Neural-network predictions for real and hypothetical materials (not first-principles results).

## ML MoSe2/Ag(111)
ML-r2SCAN+rVV10 results
energy per unit area to separate the interface into unrelaxed slabs: 0.7 J/m^2

## YVCo2Sn2 (Pmn21, No. 31)
ML-DFT (r2SCAN) results
CBM effective mass: 2.2 m0

## MgV2Co3Sb3 (Imm2)
ML-DFT (r2SCAN) results
shear modulus μ: 75 GPa

## CH3Br5OZn (Cm, No. 8)
ML-r2SCAN+rVV10 results
CBM effective mass: 2.4 m0

## ordered Ba0.5Sr0.5O (R-3m, No. 166)
ML-DFT (r2SCAN) results
isotropic average of the lattice thermal conductivity tensor at room temperature without isotopic disorder (phonon Boltzmann equation, r2SCAN meta-GGA): 4 W/m·K

## Ca2NiCu2 (Immm), (121) surface
ML-DFT (r2SCAN) results
work function Φ: 3.0 eV

## Ba(110)/KTaO3(110) interface
ML-r2SCAN+rVV10 with HSE06 band edges results
electron Schottky barrier: -0.6 eV

## CaSnO3(010) [Pnma] covered by Mo3Si(110) [Pm-3n]
ML-r2SCAN+rVV10 results
remark: this method failed a lab check
W_sep: 3.3 J/m^2